ML estimates for real and hypothetical materials.

We ran ML-r²SCAN+rVV10 with HSE06 band edges on a cubic calcium fluoride (110)/orthorhombic MgTe<sub>2</sub>O<sub>5</sub>(110) stack, lattice match 2 and found that its valence offset (film less substrate) is -3.74 eV. When TlPb2As2 (R-3m) is calculated with ML-DFT (r2SCAN), the bulk modulus is 39.6 GPa. When the junction between In<sub>0.3125</sub>Al<sub>0.6875</sub>As<sub>0.625</sub>P<sub>0.375</sub> and Zn<sub>0.90625</sub>Si<sub>0.09375</sub>, coherently strained to (001)-oriented Ge is calculated with ML-HSE06 + spin-orbit coupling (remark: this method failed a lab check), the electron barrier from the first layer into the second is -0.19 eV. We ran ML-DFT (r2SCAN) on a (10-1)-oriented surface of ScFeSi<sub>2</sub> (scandium iron silicide) (P2<sub>1</sub>) and found that its surface energy is 1.66 J/m². When lead(001) deposited on N-terminated tantalum nitride (10−12) (tungsten carbide structure) is calculated with ML-r²SCAN+rVV10 (remark: this method failed a lab check), the work of separation is 0.86 J/m². When a dilute Co impurity in Ir (Fm-3m) is calculated with ML-DFT (r2SCAN), the heat of solution from its element is 0.12 eV. We ran ML-r²SCAN+rVV10 on 1L-MoSi<sub>2</sub>N<sub>4</sub> supported on zinc(10-10) and found that its unrelaxed work of separation is 0.34 J/m². We ran ML-r²SCAN+rVV10 on amorphous Si30Se70 (remark: a learned potential made the glass) and found that its Young's modulus is 12.0 GPa. When migration of the Cl vacancy in DySeO<sub>3</sub>Cl (Pnma) (ion charge: 2, path: the easiest) is calculated with ML-HSE06 on a learned potential's paths, the migration barrier is 0.95 eV. When Cu2ZnSiS4 (Pmn21) is calculated with ML-DFT (r2SCAN), the mean lattice thermal conductivity with one isotope of each element at 300 K by the Boltzmann equation in r2SCAN is 7.3 W/(m K). We ran ML-HSE06 + spin-orbit coupling on the junction between germanium and Ga<sub>0.8125</sub>Al<sub>0.1875</sub>Sb, coherently strained to (110)-oriented In<sub>0.49</sub>Ga<sub>0.51</sub>As (remark: this method failed a lab check) and found that its electron barrier from the first layer into the second is 0.63 eV. We ran ML-r²SCAN+rVV10 with HSE06 band edges on zinc(0001) deposited on carbon(001) (diamond structure) and found that its electron barrier is 4.34 eV. We ran ML-RPBE on the (310) surface of Zn3CuO (Pm-3m) and found that its adsorption energy of H by RPBE is -0.04 eV. When PdGeS3 (P-31m) is calculated with ML-optB86b-vdW, the energy of formation is -0.31 eV per atom. When a trigonal tin diselenide (0001)/monoclinic arsenic triselenide (010) stack is calculated with ML-r²SCAN+rVV10 with HSE06 band edges, the valence offset (film less substrate) is -0.62 eV. When Pb<sub>4</sub>IF<sub>7</sub> (Cmcm) is calculated with ML-DFT (r2SCAN), the shear modulus is 16.7 GPa. When the (001) surface of Ag2ZnGeTe2Se2 (C2) is calculated with ML-r²SCAN+rVV10, the surface energy is 0.44 J/m². When YRh5 on AlGaN2(0001) is calculated with ML-r²SCAN with HSE06 band edges (remark: this method failed a lab check), the electron barrier is 1.97 eV. We ran ML-DFT (r2SCAN) on Sr4Ru9Rh16 (Pmn21) and found that its energy of formation is -0.08 eV per atom. We ran ML-vdW-DF3-opt2 on a (100)-oriented surface of Hf<sub>2</sub>RuPdSb<sub>2</sub> (hafnium ruthenium palladium antimonide) (I-42d) and found that its ionization potential is 3.92 eV. We ran ML-r²SCAN+rVV10 on Ga8P8H3Cl3 (C2/m) and found that its mean electron mass is 0.43 electron masses. We ran ML-hybrid DFT (HSE06) on a (131)-oriented surface of Sc<sub>2</sub>S<sub>3</sub> (scandium sulfide) (C2/c) (from the bulk band edges) and found that its ionization potential is 6.10 eV. When 1L-MoTe<sub>2</sub> supported on lead(110) is calculated with ML-r²SCAN+rVV10, the unrelaxed work of separation is 0.43 J/m². We ran ML-DFT (r2SCAN) on an intermetallic VRu<sub>2</sub>Ir(010) slab (Cmcm) and found that its work function is 4.78 eV. We ran ML-r²SCAN+rVV10 on SrYAgS<sub>3</sub> (strontium yttrium silver sulfide) (C2/m) and found that its bulk modulus is 65 GPa. When an intermetallic Ba<sub>6</sub>In<sub>2</sub>Bi(010) slab (Immm) is calculated with ML-DFT (r2SCAN), the surface energy is 0.37 J/m². We ran ML-DFT (r2SCAN) on a lanthanum monosulfide contact to Ga<sub>2</sub>AsSb(001) and found that its interface energy is 0.35 J/m². We ran ML-r²SCAN+rVV10 on amorphous As<sub>0.45</sub>Se<sub>0.12</sub>S<sub>0.43</sub> (remark: a learned potential made the glass) and found that its Young's modulus is 15.2 GPa. When a (101)-oriented surface of SrWO<sub>4</sub> (strontium tungsten oxide) (I4<sub>1</sub>/a) (from the bulk band edges) is calculated with ML-hybrid DFT (HSE06), the ionization potential is 6.83 eV. We ran ML-r²SCAN and HSE06 on Al<sub>2</sub>CaF<sub>8</sub> (aluminum calcium fluoride) (C2/m) and found that its electronic permittivity is 1.93. When an a-Si<sub>0.8</sub>P<sub>0.2</sub>O<sub>2.1</sub>/indium antimonide gate stack is calculated with ML-r²SCAN with hybrid band edges (remark: a learned potential made the glass; this method failed a lab check), the electron barrier is 4.81 eV. When BaSrIn<sub>2</sub>Ge<sub>2</sub> (barium strontium indium germanide) (P-3m1) is calculated with ML-DFT (r2SCAN), the plasma frequency is 3.30 eV.